ScBe13 (Fm-3c)
functional: ML-r²SCAN
Poisson's ratio ν: 0.107

TiZn2In2Ga (Immm)
functional: ML-r²SCAN
Debye-averaged speed of sound: 2.69 km/s

ScTi2NbGa8 (R3m)
functional: ML-r²SCAN
minimum plasma frequency: 1.92 eV

Zr3HfC2Sb2 (P3m1)
functional: ML-r²SCAN
imaginary part of the interband dielectric function at 2 eV: 16.8

Mg4Pd4Pt5 (I4/m)
functional: ML-r²SCAN
opaque-surface solar absorptance α_sol: 33.8 %

LiInW3O8 (P3m1)
functional: ML-r2SCAN+U
magnitude of the piezoelectric charge constant under hydrostatic pressure: 1.16 pC/N

Zn3Cu6Si2Te9CSe3 (C2/c)
functional: ML-r²SCAN
ZPVE: 30.5 meV atom⁻¹

FeTiVO6 (P4_2nm)
functional: ML-r2SCAN+U
electron density-of-states effective mass: 4.3 m0

ZrSi2(001) [Cmcm]/Ca2Al2O5(010) [Ima2]
functional: ML-r2SCAN+rVV10
closest atomic contact across the interface: 1.74 Å

CuMgCr2O8 (C2/m)
functional: ML-r2SCAN+U
magnetic transition temperature from mean-field theory (MFT): 10.5 K

CaHBr (P2_12_12_1)
functional: ML-HSE
estimated direct gap Eg,dir with spin-orbit coupling included: 5.15 eV

CuAlAgS4 (Imma)
functional: ML-r²SCAN
transverse speed of sound: 2.46 km/s

PdSiS (P-1)
functional: ML-r2SCAN+rVV10
Young's modulus: 148 GPa

YPt2Sn (P2_1/m)
functional: ML-r²SCAN
real relative permittivity (n² − k²) at 633 nm: -3.7

PbPa2O6 (P-3m1)
functional: ML-r²SCAN
effective mass of holes in the a–b plane: 1.01 m0

SrMg4Ag2 (P42/mnm)
functional: ML-r²SCAN
estimated energy gap including spin-orbit interaction: 0.00 eV